Surrogate-model predictions

formula & case & theory & remark & (2+/3+) triple donor level above the valence band [eV] \\
\hline
ferroelectric orthorhombic hafnium(IV) oxide & pair made of a substitutional Ta impurity at the Hf site and a substitutional W impurity at the Hf site & ML-hybrid DFT (HSE06) & shallow levels aren't counted & 2.92 \\